{"compound": "SiIr5", "space_group": "Cmmm", "method": "ML-r²SCAN", "plasma frequency [eV]": 4.86}
{"compound": "Ca2Al3Sn", "space_group": "Cm", "method": "ML-r²SCAN", "plasma frequency [eV]": 3.48}
{"compound": "Y5Al12GaPt3", "space_group": "P3m1", "method": "ML-r²SCAN", "plasma frequency [eV]": 2.62}
{"compound": "La2Mn3As", "space_group": "Fmmm", "method": "ML-r²SCAN", "plasma frequency [eV]": 1.56}
{"compound": "Y2Pd4ZnGe3", "space_group": "P-4m2", "method": "ML-r²SCAN", "plasma frequency [eV]": 4.62}
{"compound": "Y3Ir2Sn2Ge4", "space_group": "Immm", "method": "ML-r²SCAN", "plasma frequency [eV]": 3.02}
{"compound": "BaSrNb2O6", "space_group": "P4/mmm", "method": "ML-r²SCAN", "plasma frequency [eV]": 4.56}
{"compound": "Al2V3In2Au2", "space_group": "P2/m", "method": "ML-r²SCAN", "plasma frequency [eV]": 2.39}
{"compound": "La4Y2Zn15Ge3", "space_group": "Cmcm", "method": "ML-r²SCAN", "plasma frequency [eV]": 2.50}
{"compound": "Hf9MgSc2Rh12", "space_group": "P-3m1", "method": "ML-r²SCAN", "plasma frequency [eV]": 4.57}
{"compound": "TiMnAs", "space_group": "Pnma", "method": "ML-r²SCAN", "plasma frequency [eV]": 1.79}
{"compound": "YZn6In6", "space_group": "P6/mmm", "method": "ML-r²SCAN", "plasma frequency [eV]": 5.59}
{"compound": "Sc5Zn4Co4SbRh6", "space_group": "P4/mmm", "method": "ML-r²SCAN", "plasma frequency [eV]": 2.77}
{"compound": "NiCoSb", "space_group": "P4/nmm", "method": "ML-r²SCAN", "plasma frequency [eV]": 3.26}
{"compound": "D03 tricopper antimonide", "method": "ML-r²SCAN", "plasma frequency [eV]": 5.84}
{"compound": "V4Pt9Rh3W6", "space_group": "C2/c", "method": "ML-r²SCAN", "plasma frequency [eV]": 2.70}
{"compound": "Sm3Ga2Cu7Ge3Au2", "space_group": "P4/mmm", "method": "ML-r²SCAN", "plasma energy in r2SCAN [eV]": 4.81}
{"compound": "Ta2W2Rh", "space_group": "I4/mmm", "method": "ML-r²SCAN", "plasma frequency [eV]": 4.75}
{"compound": "SrNiSn", "space_group": "P4/nmm", "method": "ML-r²SCAN", "plasma frequency [eV]": 3.77}
{"compound": "ScTiRuRh", "space_group": "P4mm", "method": "ML-r²SCAN", "plasma frequency [eV]": 3.20}
{"compound": "Rb4LiCe3S8", "space_group": "P-4m2", "method": "ML-r2SCAN+rVV10", "plasma frequency [eV]": 0.30}
{"compound": "MoVP4", "space_group": "Cm", "method": "ML-r²SCAN", "plasma frequency [eV]": 2.13}
{"compound": "Ti6Ga2S", "space_group": "P21/c", "method": "ML-r²SCAN", "plasma frequency [eV]": 1.54}
{"compound": "Ag2SbTe2Se", "space_group": "Cmc21", "method": "ML-r2SCAN+rVV10", "plasma frequency [eV]": 1.88}
{"compound": "Mg2Al3Pd", "space_group": "Cm", "method": "ML-r²SCAN", "plasma frequency [eV]": 5.23}
{"compound": "ZnAuSi2", "space_group": "P-62m", "method": "ML-r²SCAN", "plasma frequency [eV]": 5.29}
{"compound": "Dy2InTe", "space_group": "Cmcm", "method": "ML-r2SCAN+rVV10", "plasma frequency [eV]": 2.99}
{"compound": "Ba3Rh3Te4", "space_group": "I-43d", "method": "ML-r²SCAN", "plasma frequency [eV]": 1.49}
{"compound": "BaYAgGa", "space_group": "Amm2", "method": "ML-r²SCAN", "plasma frequency [eV]": 2.68}
{"compound": "Pd3ZnB", "space_group": "Cmmm", "method": "ML-r²SCAN", "plasma frequency [eV]": 4.53}
{"compound": "TiPt7", "space_group": "P4/m", "method": "ML-r²SCAN", "plasma frequency [eV]": 4.29}
{"compound": "ZnRh5In4", "space_group": "P4/mmm", "method": "ML-r²SCAN", "plasma frequency [eV]": 4.24}